# Learned estimates of DFT results for materials that may not exist (not first-principles results)

Calculations on Ca16Sn8Br3F (space group I4/mmm) with ML-r2SCAN yield an interband part of Im ε(ω) at a photon energy of 1.25 eV of 6.6.